# Approximate values from a learned model for materials that may not exist (not first-principles results)

## orthorhombic W$_{2}$Ru$_{5}$Zn$_{2}$Be$_{17}$ (space group Fmm2, No. 42)
ML-r2SCAN results
plasma frequency: 3.48 eV